orthorhombic Y3CB2 (#71); ML-r2SCAN meta-GGA; unscreened intraband plasma energy 2.93 eV